According to ML-DFT (r2SCAN), cadmium metasilicate (P1̄) (calculated at 300 K) has a frequency ω at which the normalized cumulative κ_L reaches 90% of 250 cm-1.